Output of a DFT surrogate for real and hypothetical materials (not first-principles results):

Task: estimate the ML-DFT (r2SCAN) result for trigonal Cs$_{2}$Sc(HPO$_{3}$)$_{2}$Cl (space group P$\bar{3}$, No. 147) (at T = 300 K).
Answer: isotopically pure lattice thermal conductivity 1.03 W/(m K)

Q: What does ML-DFT (r2SCAN) give for Ag2ZnSnTe4 (space group P212121) (temperature: 300)?
A: The mean lattice thermal conductivity with one isotope of each element at 300 K by the Boltzmann equation in r2SCAN is 1.05 W/(m K).

Q: What does ML-r2SCAN+U give for monoclinic SrCrF$_{5}$ (space group C2/c, No. 15) (at T = 300 K)?
A: The isotopically pure lattice thermal conductivity is 2.09 W/(m K).

Task: estimate the ML-r2SCAN+rVV10 result for monoclinic Sr$_{2}$GeAs$_{2}$ (space group P2$_{1}$/c, No. 14) (temperature: 300).
Answer: mean lattice thermal conductivity with one isotope of each element at 300 K by the Boltzmann equation in r2SCAN 2.76 W/(m K)

Q: What does ML-r2SCAN+rVV10 give for Cs2GaBTe5 (space group P-1) (at 300 K)?
A: The isotopically pure lattice thermal conductivity is 0.324 W/(m K).

Task: estimate the ML-r2SCAN+U result for YVO4 (space group P3) (at 300 K).
Answer: isotopically pure lattice thermal conductivity 2.91 W/(m K)

Task: estimate the ML-DFT (r2SCAN) result for monoclinic Cu$_{2}$InSiTe$_{3}$Tl (space group Cm, No. 8) (temperature: 300).
Answer: mean lattice thermal conductivity with one isotope of each element at 300 K by the Boltzmann equation in r2SCAN 1.36 W/(m K)

Task: estimate the ML-r2SCAN+rVV10 result for tetragonal B$_{2}$TeSe$_{4}$ (space group I4/m, No. 87) (at T = 300 K).
Answer: isotopically pure lattice thermal conductivity 7.3 W/(m K)

Q: What does ML-DFT (r2SCAN) give for Cu2MgSiTe3S (space group Cm, No. 8)?
A: The mean lattice thermal conductivity with one isotope of each element at 300 K by the Boltzmann equation in r2SCAN is 4.8 W/(m K).

Task: estimate the ML-r2SCAN+rVV10 result for tetragonal Sn$_{3}$Te$_{2}$Se (space group P$\bar{4}$, No. 81) (temperature: 300).
Answer: mean lattice thermal conductivity with one isotope of each element at 300 K by the Boltzmann equation in r2SCAN 1.00 W/(m K)

Q: What does ML-r2SCAN+rVV10 give for monoclinic CdYScTe$_{4}$ (space group P2/m, No. 10) (at T = 300 K)?
A: The isotopically pure lattice thermal conductivity is 2.04 W/(m K).

Q: What does ML-DFT (r2SCAN) give for ZnHgTe2 (space group P-4m2)?
A: The mean lattice thermal conductivity with one isotope of each element at 300 K by the Boltzmann equation in r2SCAN is 1.58 W/(m K).

Q: What does ML-r2SCAN+rVV10 give for tetragonal CuAl$_{5}$Te$_{8}$ (space group P$\bar{4}$2m, No. 111) (at T = 300 K)?
A: The isotopically pure lattice thermal conductivity is 5.6 W/(m K).

Q: What does ML-r2SCAN+rVV10 give for tetragonal CdGe$_{2}$ (space group I4$_{1}$22, No. 98) (at T = 300 K)?
A: The isotopically pure lattice thermal conductivity is 2.99 W/(m K).

Task: estimate the ML-r2SCAN+rVV10 result for hexagonal Sb$_{2}$Te$_{3}$ (space group P6$_{3}$mc, No. 186) (temperature: 300).
Answer: mean lattice thermal conductivity with one isotope of each element at 300 K by the Boltzmann equation in r2SCAN 1.37 W/(m K)

Task: estimate the ML-r2SCAN+rVV10 result for rhombohedral RbGaSnP$_{2}$ (space group R3m, No. 160) (temperature: 300).
Answer: mean lattice thermal conductivity with one isotope of each element at 300 K by the Boltzmann equation in r2SCAN 6.0 W/(m K)

Task: estimate the ML-DFT (r2SCAN) result for monoclinic BaAu$_{2}$GeTe$_{2}$Se$_{2}$ (space group C2, No. 5).
Answer: mean lattice thermal conductivity with one isotope of each element at 300 K by the Boltzmann equation in r2SCAN 0.58 W/(m K)

Task: estimate the ML-r2SCAN+U result for rhombohedral Ni$_{2}$SiO$_{4}$ (space group R3, No. 146) (at T = 300 K).
Answer: isotopically pure lattice thermal conductivity 13.5 W/(m K)

Q: What does ML-DFT (r2SCAN) give for rhombohedral Lu$_{3}$In(TeO$_{6}$)(PdO$_{3}$)$_{2}$ (space group R3, No. 146) (temperature: 300)?
A: The mean lattice thermal conductivity with one isotope of each element at 300 K by the Boltzmann equation in r2SCAN is 6.3 W/(m K).

Task: estimate the ML-DFT (r2SCAN) result for hexagonal Lu$_{2}$PrGa$_{3}$O$_{9}$ (space group P6$_{3}$cm, No. 185) (temperature: 300).
Answer: mean lattice thermal conductivity with one isotope of each element at 300 K by the Boltzmann equation in r2SCAN 9.5 W/(m K)

Q: What does ML-DFT (r2SCAN) give for orthorhombic Bi$_{2}$TeS$_{5}$ (space group Cmcm, No. 63)?
A: The mean lattice thermal conductivity with one isotope of each element at 300 K by the Boltzmann equation in r2SCAN is 1.18 W/(m K).

Q: What does ML-DFT (r2SCAN) give for BeSiN2 (space group P-42c) (temperature: 300)?
A: The mean lattice thermal conductivity with one isotope of each element at 300 K by the Boltzmann equation in r2SCAN is 219 W/(m K).

Q: What does ML-DFT (r2SCAN) give for monoclinic double perovskite Sr$_{2}$InNbO$_{6}$ (temperature: 300)?
A: The mean lattice thermal conductivity with one isotope of each element at 300 K by the Boltzmann equation in r2SCAN is 3.7 W/(m K).

Q: What does ML-DFT (r2SCAN) give for monoclinic Na$_{2}$Er$_{2}$O(BO$_{3}$)$_{2}$ (space group P2$_{1}$/c, No. 14) (at T = 300 K)?
A: The isotopically pure lattice thermal conductivity is 1.89 W/(m K).